Estimates, from a fitted model

Columns: ML-estimated band gap [eV]; ML-estimated energy of formation [eV/atom]
B0.95Bi0.05Pb6BrO7 = 2.80, -1.44
GdMn0.5Zn0.5AsO = 0.89, -2.00
Sr2SiSe2O2 = 3.57, -2.55
FeP0.8Sb0.2S4 = 1.57, -0.42
Cs2Ge3(PS5)2 = 2.90, -0.67
Tl2Ge(AsS3)2 = 1.98, -0.32
mercury cadmium chloride (Hg0.7Cd0.3Cl2) = 4.30, -0.92
thallium indium tin selenide (Tl0.8In0.91Sn0.09Se2) = 1.73, -0.56